Estimates, from a fitted model

For each compound: ML-estimated mean atomic volume [Å³]; ML-estimated melting point [kelvins]; ML-estimated thermal conductivity [W/(m K)]
KNd$_{2}$SbO$_{6}$ [Cc], 14.89 2100 2.07
Cs$_{5}$Sc$_{3}$GeP$_{6}$, 31.1 1300 1.24
Y(CuGe)$_{2}$ [I4/mmm], 16.72 1500 38.8
TmSi2Pd2, 16.48 1800 32.0
Na$_{2}$Cu$_{1.2}$Ca$_{0.8}$Si$_{4}$O$_{11}$, 12.53 1400 3.00
Si$_{7}$Pr$_{2}$Cu$_{9}$Mn$_{3}$, 14.52 1300 10.7
Ta$_{3}$CsSe$_{4}$Br$_{2}$, 26.1 1500 1.36
Ag$_{0.3}$Na$_{0.7}$I, 34.2 720 0.422
CuHClO$_{4}$, 11.89 550 1.81
V$_{0.92}$As$_{0.08}$CuSe$_{2}$O$_{7}$, 13.22 900 1.90
NiBiPd, 17.10 1100 16.3
La$_{4}$Cu$_{6}$W$_{9}$Se$_{36}$, 24.4 1200 1.39
Ru$_{0.6}$S$_{1.92}$Br$_{0.4}$, 19.94 980 4.96
Yb3NiBr11, 31.0 800 0.77
Cd$_{0.89}$Cu$_{0.11}$S, 23.6 1400 3.49
ZrTl$_{2}$Se$_{3}$, 27.7 1200 0.62
Na5BiGe4O12, 14.22 1200 1.64
Sn$_{0.94}$Ag$_{0.06}$O, 18.62 1100 3.05
SePb$_{2}$O$_{4}$F$_{2}$, 15.36 890 0.83
ytterbium trihydride (YbH$_{3}$), 9.41 1000 5.2
SrAg$_{2}$GeO$_{4}$, 14.58 1300 1.46
B$_{5}$H$_{6}$S$_{2}$, 11.96 390 4.12
Cs$_{2}$AsO$_{3}$F, 21.6 990 0.86
Cd$_{2}$SiSnN$_{4}$ [I-4], 13.37 1600 9.8